# Approximate values from a learned model for possibly hypothetical materials (not first-principles results)

the 4H-SiC–amorphous GeSiO4 interface was studied in ML-r²SCAN with hybrid band edges (remark: a learned potential made the glass; this method failed a lab check), where its conduction band discontinuity (GeSiO4 relative to 4H-SiC) equals 1.3 eV.
Within ML-r²SCAN with hybrid band edges, amorphous Hf0.9Tm0.1O1.95 on AlGaAs2 (remark: a learned potential made the glass; this method failed a lab check; 4f levels left out) is found to have a conduction band discontinuity (Hf0.9Tm0.1O1.95 relative to AlGaAs2) of 1.3 eV.
Within ML-r²SCAN with hybrid band edges, amorphous La0.7Dy0.3O1.5 on GaN (remark: a learned potential made the glass; this method failed a lab check; 4f levels left out) is found to have a conduction band discontinuity (La0.7Dy0.3O1.5 relative to GaN) of 1.6 eV.
Within ML-r²SCAN with hybrid band edges, the ML WS2–amorphous Hf2Sc2O7 interface (remark: a learned potential made the glass; this method failed a lab check) is found to have a conduction band discontinuity (Hf2Sc2O7 relative to WS2) of 2.2 eV.
Within ML-r²SCAN with hybrid band edges, the InAs–amorphous Hf0.8Al0.2O1.16N0.5 interface (remark: a learned potential made the glass; this method failed a lab check) is found to have a conduction band discontinuity (Hf0.8Al0.2O1.16N0.5 relative to InAs) of 2.8 eV.
Within ML-r²SCAN with hybrid band edges, the Si3Ge–amorphous Al0.6Zn0.4O1.3 interface (remark: a learned potential made the glass; this method failed a lab check) is found to have a conduction band discontinuity (Al0.6Zn0.4O1.3 relative to Si3Ge) of 0.8 eV.
Within ML-r²SCAN with hybrid band edges, the Ge–amorphous La0.7B0.3O1.5 interface (remark: a learned potential made the glass; this method failed a lab check) is found to have a conduction band discontinuity (La0.7B0.3O1.5 relative to Ge) of 3.1 eV.
the 4H-SiC–amorphous Al0.8As0.2O1.7 interface was studied in ML-r²SCAN with hybrid band edges (remark: a learned potential made the glass; this method failed a lab check), where its conduction band discontinuity (Al0.8As0.2O1.7 relative to 4H-SiC) equals 0.7 eV.
the Si–amorphous Sr0.6V0.4O1.6 interface was studied in ML-r²SCAN with hybrid band edges (remark: a learned potential made the glass; this method failed a lab check), where its conduction band discontinuity (Sr0.6V0.4O1.6 relative to Si) equals 1.0 eV.
amorphous Hf0.5Zr0.5O1.45N0.36 on GaN was studied in ML-r²SCAN with hybrid band edges (remark: a learned potential made the glass; this method failed a lab check), where its conduction band discontinuity (Hf0.5Zr0.5O1.45N0.36 relative to GaN) equals 1.0 eV.
the GaN–amorphous Ge0.6Lu0.4O1.8 interface was studied in ML-r²SCAN with hybrid band edges (remark: a learned potential made the glass; this method failed a lab check), where its conduction band discontinuity (Ge0.6Lu0.4O1.8 relative to GaN) equals 1.2 eV.
the ML MoTe2–amorphous Sc0.8Sn0.2O1.6 interface was studied in ML-r²SCAN with hybrid band edges (remark: a learned potential made the glass; this method failed a lab check), where its conduction band discontinuity (Sc0.8Sn0.2O1.6 relative to MoTe2) equals 1.5 eV.
Within ML-r²SCAN with hybrid band edges, the GaN–amorphous Ta0.6Dy0.4O2.1 interface (remark: a learned potential made the glass; this method failed a lab check; 4f levels left out) is found to have a conduction band discontinuity (Ta0.6Dy0.4O2.1 relative to GaN) of 1.6 eV.
Within ML-r²SCAN with hybrid band edges, the GaN–amorphous Al0.6Be0.4O1.54Y0.17 interface (remark: a learned potential made the glass; this method failed a lab check) is found to have a conduction band discontinuity (Al0.6Be0.4O1.54Y0.17 relative to GaN) of 2.4 eV.
the ML MoTe2–amorphous Ga0.9Zn0.1O1.45 interface was studied in ML-r²SCAN with hybrid band edges (remark: a learned potential made the glass; this method failed a lab check), where its conduction band discontinuity (Ga0.9Zn0.1O1.45 relative to MoTe2) equals -0.4 eV.
Within ML-r²SCAN with hybrid band edges, amorphous Al0.5Ba0.5O0.76N0.33 on 4H-SiC (remark: a learned potential made the glass; this method failed a lab check) is found to have a conduction band discontinuity (Al0.5Ba0.5O0.76N0.33 relative to 4H-SiC) of 0.1 eV.
Within ML-r²SCAN with hybrid band edges, the GaN–amorphous P0.8Ta0.2O1.7 interface (remark: a learned potential made the glass; this method failed a lab check) is found to have a conduction band discontinuity (P0.8Ta0.2O1.7 relative to GaN) of 3.5 eV.
the Si–amorphous Nb0.9Hf0.1O2.45 interface was studied in ML-r²SCAN with hybrid band edges (remark: a learned potential made the glass; this method failed a lab check), where its conduction band discontinuity (Nb0.9Hf0.1O2.45 relative to Si) equals 0.2 eV.
amorphous Ca0.6Hf0.4O1.4 on 4H-SiC was studied in ML-r²SCAN with hybrid band edges (remark: a learned potential made the glass; this method failed a lab check), where its conduction band discontinuity (Ca0.6Hf0.4O1.4 relative to 4H-SiC) equals 0.1 eV.
Within ML-r²SCAN with hybrid band edges, the GaSb–amorphous Ga0.7Hf0.3O1.41N0.16 interface (remark: a learned potential made the glass; this method failed a lab check) is found to have a conduction band discontinuity (Ga0.7Hf0.3O1.41N0.16 relative to GaSb) of 0.9 eV.
Within ML-r²SCAN with hybrid band edges, the 4H-SiC–amorphous Al0.6Ca0.4O1.3 interface (remark: a learned potential made the glass; this method failed a lab check) is found to have a conduction band discontinuity (Al0.6Ca0.4O1.3 relative to 4H-SiC) of 0.7 eV.
Within ML-r²SCAN with hybrid band edges, amorphous Lu0.5Sc0.5O1.71Be0.19 on monolayer WSe2 (remark: a learned potential made the glass; this method failed a lab check) is found to have a conduction band discontinuity (Lu0.5Sc0.5O1.71Be0.19 relative to WSe2) of 2.5 eV.
the ML WSe2–amorphous Nb0.6Ti0.4O2.3 interface was studied in ML-r²SCAN with hybrid band edges (remark: a learned potential made the glass; this method failed a lab check), where its conduction band discontinuity (Nb0.6Ti0.4O2.3 relative to WSe2) equals -0.4 eV.